Calculated results with some random noise added

- α-Al2O3, C on the O site next to a Ca_Al substitution: approximate HSE06 (remark: the host may rearrange around C_O–Ca_Al(+2)) transition level for +2/+1 relative to the VBM 2.15 eV
- bulk hexagonal BN, complex of a N_B substitution and a vacancy on the boron site: approximate HSE06 (remark: the host may rearrange around N_B–v_B(-3); N_B–v_B(-3) may not be converged; v_B(-3) may not be converged; v_B can rearrange into a lower defect) binding energy for N_B(0) + v_B(-3) → N_B–v_B(-3) 0.97 eV